These calculated values have been blurred a little, so none is exact

HfO2 (space group Pca21), Mg on Hf's site next to N on O's site; approximate DFT-HSE06 (remark: the host may rearrange around Mg_Hf(0)); complex binding energy for Mg_{Hf}[0] + N_{O}[3+] -> (Mg_{Hf}-N_{O})[3+] (energy released on pairing) 4.14 eV
4H-SiC, Ga replacing Si complexed with a Si-site vacancy; approximate DFT-HSE06 (remark: Ga_Si–v_Si(-4) may not be converged; Ga_Si–v_Si can rearrange into a lower defect; v_Si(-4) may not be converged; v_Si can rearrange into a lower defect); complex binding energy for Fermi energy at the conduction band edge (energy released on pairing) -0.89 eV